Estimated by a model fitted to DFT

MgO in Fm-3m, interstitial Pt diffusion, rock-salt, charge 0; surrogate r2SCAN; migration barrier: 0.75 eV
AlAs, Zr interstitial, q = 0, zinc-blende; ML-predicted HSE06; migration barrier: 1.91 eV